Compound  Symmetry  Theory  Shear elastic modulus [GPa]
Sr2Gd2Al2In2O11  P-1  ML-r2SCAN  77
Ba4GeS5  P212121  ML-r2SCAN+rVV10  21.3
NbVMo2O8  Pc  ML-r2SCAN+U  93
Zr2BeB3  R-3  ML-r2SCAN  202
P12H12N4NiO4  Fddd  ML-r2SCAN+rVV10  8.4
Ag2HfO3  R3  ML-r2SCAN+rVV10  24.9
HgGa2S3I2  C2  ML-r2SCAN+rVV10  12.7
La3Y18Tl5Pt15  P3m1  ML-r2SCAN  29.6
Sc3InO6  R-3  ML-r2SCAN  75
IrGe7Te16  C2  ML-r2SCAN+rVV10  12.7
GeAsS  Pmn21  ML-r2SCAN  13.7
ZrPtCuSi2  I-4m2  ML-r2SCAN  79
Ca2Pd2Bi  P4/mbm  ML-r2SCAN  23.5
V2Rh3Pt3  Pm  ML-r2SCAN  121
Ti2Pt9Ga  P4/mmm  ML-r2SCAN  101
Fe5P  P-3m1  ML-r2SCAN  61